Estimates, from a fitted model

Each compound, then its ML-estimated Debye temperature θ_D [kelvins]
HfNb1.97Ti0.03C3 = 680
CuLaOs2Si5 = 410
Ca2Sm3Cd4Sb7 = 210
La3Cd2Co6As8 = 310
HfNbO3Ta = 420
AsCeNNi2 [Cmcm, orthorhombic] = 320
Zn1.8Cd1.2P2 = 270
KORb = 220
AlP3Sr3 = 310
Al4Ge2LaPd = 360
FePd2Se2 [P21/m, monoclinic] = 220
K0.96Rb0.04NO3 = 250
HfAu2Al4 = 300
Cl4CuK2 = 190
As2CeCrFe = 280
Br2C4O3 = 170
Fe4SSb12 = 290
Ge2NiY = 340
Cu8Ge7HfMn2 = 330
AsEuSi [P4/nmm, tetragonal] = 270
Ga35.84Si10.16Pt8 = 310
RbK2ScAs2O8 = 380
SnTi3 = 300
Rb2AgP = 160